Task: estimate the ML-r2SCAN result for La3V4Te4S6 (space group Pmmn).
Answer: cohesive energy of the solid 4.94 eV/atom

Task: estimate the ML-r2SCAN result for MnCu4Pd3 (space group R-3m).
Answer: cohesive energy of the solid 4.08 eV/atom

Task: estimate the ML-r2SCAN result for RbAmOsO6 (space group Imma).
Answer: cohesive energy of the solid 5.07 eV/atom

Q: What does ML-r2SCAN give for TaAgZn (space group P-62m)?
A: The cohesive energy of the solid is 3.91 eV/atom.

Q: What does ML-r2SCAN give for Tb7As7Pt2Se10 (space group P-4m2)?
A: The cohesive energy of the solid is 4.75 eV/atom.

Q: What does ML-r2SCAN give for Y4PtTeS2 (space group P2/m)?
A: The cohesive energy of the solid is 5.61 eV/atom.

Q: What does ML-r2SCAN give for Ga2Si2O7 (space group Aea2)?
A: The cohesive energy of the solid is 5.69 eV/atom.

Task: estimate the ML-r2SCAN result for HfMnRhSn (space group P-6m2).
Answer: cohesive energy of the solid 5.05 eV/atom

Q: What does ML-r2SCAN give for PtPd2Mg (space group Pnma)?
A: The cohesive energy of the solid is 4.42 eV/atom.

Task: estimate the ML-r2SCAN result for Sm3V14Ni21Ge3Pd30 (space group C2/m).
Answer: cohesive energy of the solid 4.70 eV/atom

Task: estimate the ML-r2SCAN result for W2O5 (space group I-42m).
Answer: cohesive energy of the solid 6.50 eV/atom

Q: What does ML-r²SCAN+rVV10 give for Ba6YO7 (space group P-421m)?
A: The cohesive energy of the solid is 5.58 eV/atom.

Q: What does ML-r2SCAN give for SrAl3 (space group Cmcm)?
A: The cohesive energy of the solid is 3.38 eV/atom.

Q: What does ML-r2SCAN give for CsRh2Ge9 (space group P6/mmm)?
A: The cohesive energy of the solid is 3.98 eV/atom.

Q: What does ML-r2SCAN give for Y14Fe3B7Pd18Rh28 (space group I4/mmm)?
A: The cohesive energy of the solid is 5.60 eV/atom.

Q: What does ML-r2SCAN give for Mg5Pt2C4 (space group R-3m)?
A: The cohesive energy of the solid is 4.73 eV/atom.

Q: What does ML-r2SCAN give for HfZr12Mg3 (space group Cmm2)?
A: The cohesive energy of the solid is 4.92 eV/atom.

Task: estimate the ML-r2SCAN result for SrPtCa (space group I41md).
Answer: cohesive energy of the solid 3.99 eV/atom

Q: What does ML-r²SCAN+rVV10 give for LiCoS2 (space group R3m)?
A: The cohesive energy of the solid is 4.06 eV/atom.

Q: What does ML-r2SCAN give for Ga2HfF6 (space group P42/mnm)?
A: The cohesive energy of the solid is 4.94 eV/atom.

Task: estimate the ML-r2SCAN result for SrHfPbS5 (space group P212121).
Answer: cohesive energy of the solid 4.62 eV/atom

Q: What does ML-r2SCAN give for Ba3Sc2O5F2 (space group I4/mmm)?
A: The cohesive energy of the solid is 6.14 eV/atom.

Task: estimate the ML-r2SCAN result for GaSI (space group Cc).
Answer: cohesive energy of the solid 3.05 eV/atom

Q: What does ML-r²SCAN+rVV10 give for MgGa2Ge2 (space group P-3m1)?
A: The cohesive energy of the solid is 3.22 eV/atom.